Estimated by a model fitted to DFT

With ML-predicted r2SCAN+rVV10, we obtain for ZrC(100) (Fm$\bar{3}$m) on an ErMg(100) (Pm$\bar{3}$m) substrate a W$_{sep}$ of 2.33 J/m^2.

With ML-predicted r2SCAN+rVV10, we obtain for NbIr$_3$(110) (Pm$\bar{3}$m) on a SiO$_2$(100) (P4$_1$2$_1$2) substrate (remark: this method failed a lab check: work of separation) a W$_{sep}$ of 2.65 J/m^2.

Calculations on ZrTe$_2$(0001) (P$\bar{3}$m1) on a K$_2$Te(111) (Fm$\bar{3}$m) substrate with ML-predicted r2SCAN+rVV10 (remark: this method failed a lab check: work of separation) yield a W$_{sep}$ of 0.24 J/m^2.

With ML-predicted r2SCAN+rVV10, we obtain for I4/mmm ZrH2(112) on P63mc CdS(11-20) (remark: this method failed a lab check: work of separation) a W$_{sep}$ of 1.42 J/m^2.

Calculations on RbLuS$_2$(0001) (R$\bar{3}$m) on a Tl$_2$O(0001) (R$\bar{3}$m) substrate with ML-predicted r2SCAN+rVV10 yield a W$_{sep}$ of 0.25 J/m^2.

Calculations on the TiSi-terminated Ti$_5$Si$_3$(10$\bar{1}$1) (Mn5Si3 structure)/La(001) interface with ML-predicted r2SCAN+rVV10 (remark: this method has passed no lab check, and failed one on pairs that react) yield a W$_{sep}$ of 2.62 J/m^2.

Calculations on Pnma LaScO3(001) on Pnma LaRhO3(001) with ML-predicted r2SCAN+rVV10 yield a W$_{sep}$ of 3.34 J/m^2.

With ML-predicted r2SCAN+rVV10, we obtain for LuNbO$_4$(22$\bar{1}$) (C2/c) on a Ho$_2$O$_2$Se(0001) (P$\bar{3}$m1) substrate a W$_{sep}$ of 1.66 J/m^2.

Calculations on SmRh(100) (Pm$\bar{3}$m) on a Sr$_2$Nb$_5$O$_9$(001) (P4/mmm) substrate with ML-predicted r2SCAN+rVV10 yield a W$_{sep}$ of 2.27 J/m^2.

With ML-predicted r2SCAN+rVV10, we obtain for I4/mcm Fe2B(001) on Cmmm Ta5B6(010) a W$_{sep}$ of 7.18 J/m^2.

With ML-predicted r2SCAN+rVV10, we obtain for Gd$_2$BiO$_2$(101) (I4/mmm) on a HgIn(10$\bar{1}$4) (R$\bar{3}$m) substrate a W$_{sep}$ of 1.01 J/m^2.

With ML-predicted r2SCAN+rVV10, we obtain for TaSb$_2$(001) (C2/m) on a HfSe$_2$(0001) (P$\bar{3}$m1) substrate (remark: this method failed a lab check: work of separation) a W$_{sep}$ of 1.12 J/m^2.

With ML-predicted r2SCAN+rVV10, we obtain for ErMg(110) (Pm$\bar{3}$m) on an In(110) (I4/mmm) substrate a W$_{sep}$ of 2 J/m^2.

With ML-predicted r2SCAN+rVV10, we obtain for PdCoO$_2$(0001) (R$\bar{3}$m) on a MnAl(001) (P4/mmm) substrate a W$_{sep}$ of 5.14 J/m^2.

Calculations on R-3m KSmS2(10-14) on F-43m ZnTe(110) with ML-predicted r2SCAN+rVV10 yield a W$_{sep}$ of 0.38 J/m^2.

Calculations on TiAl(101) on GeO2(110) (rutile structure) with ML-predicted r2SCAN+rVV10 (remark: this method failed a lab check: a work of adhesion's change between two substrates) yield a W$_{sep}$ of 2.21 J/m^2.

Calculations on MgCu$_2$(111) (Fd$\bar{3}$m) on an AlSb(111)B (F$\bar{4}$3m) substrate with ML-predicted r2SCAN+rVV10 (remark: this method failed a lab check: work of separation) yield a W$_{sep}$ of 1.9 J/m^2.

With ML-predicted r2SCAN+rVV10, we obtain for VH$_2$(110) (Fm$\bar{3}$m) on a ScAlO$_3$(100) (Pnma) substrate (remark: this method failed a lab check: work of separation) a W$_{sep}$ of 1.97 J/m^2.

With ML-predicted r2SCAN+rVV10, we obtain for La(111) (Fm$\bar{3}$m) on a ZnAl$_2$O$_4$(111) (Fd$\bar{3}$m) substrate (remark: this method failed a lab check: work of separation) a W$_{sep}$ of 3.32 J/m^2.

With ML-predicted r2SCAN+rVV10, we obtain for Pm-3m FeRh(100) on P-6m2 InSe(0001) (remark: this method failed a lab check: work of separation) a W$_{sep}$ of 1.92 J/m^2.

With ML-predicted r2SCAN+rVV10, we obtain for Cr$_3$Si(100) (Pm$\bar{3}$n) on a BaNbO$_3$(100) (Pm$\bar{3}$m) substrate a W$_{sep}$ of 2.57 J/m^2.

Calculations on NiAs(10$\bar{1}$1) (P6$_3$/mmc) on a Hf$_2$N$_2$S(01$\bar{1}$1) (P$\bar{3}$m1) substrate with ML-predicted r2SCAN+rVV10 (remark: this method failed a lab check: work of separation) yield a W$_{sep}$ of 1.32 J/m^2.

With ML-predicted r2SCAN+rVV10, we obtain for W(100) (Pm$\bar{3}$n) on an InSe(0001) (P6$_3$/mmc) substrate (remark: this method failed a lab check: work of separation) a W$_{sep}$ of 1.87 J/m^2.

Calculations on PtSi(101) (Pnma) on a Zr$_2$Se(100) (Pnnm) substrate with ML-predicted r2SCAN+rVV10 yield a W$_{sep}$ of 2.27 J/m^2.

With ML-predicted r2SCAN+rVV10, we obtain for AlN(10$\bar{1}$0) (P6$_3$mc) on a BaS(100) (Fm$\bar{3}$m) substrate a W$_{sep}$ of 0.8 J/m^2.

With ML-predicted r2SCAN+rVV10, we obtain for SiO$_2$(01$\bar{1}$1) (P3$_2$21) on an AlSb(110) (F$\bar{4}$3m) substrate a W$_{sep}$ of 0.8 J/m^2.

Calculations on CaSO$_4$(010) (Cmcm) on a SrHBr(001) (P4/nmm) substrate with ML-predicted r2SCAN+rVV10 yield a W$_{sep}$ of 0.22 J/m^2.

Calculations on I-42d CuBS2(101) on Pm-3m K3AuO(110) with ML-predicted r2SCAN+rVV10 yield a W$_{sep}$ of 0.56 J/m^2.

With ML-predicted r2SCAN+rVV10, we obtain for Cccm SrGa2Te4(010) on P63/mmc MoSe2(0001) a W$_{sep}$ of 0.31 J/m^2.

Calculations on P41212 Ti5Si4(001) on P21/c Pt5Se4(001) with ML-predicted r2SCAN+rVV10 yield a W$_{sep}$ of 2.61 J/m^2.

Calculations on Im-3m Na(111) on I41md NbP(101) with ML-predicted r2SCAN+rVV10 yield a W$_{sep}$ of 1.78 J/m^2.

Calculations on SrMg(111) (Pm$\bar{3}$m) on a Pd$_4$Se(100) (P$\bar{4}$2$_1$c) substrate with ML-predicted r2SCAN+rVV10 yield a W$_{sep}$ of 3.5 J/m^2.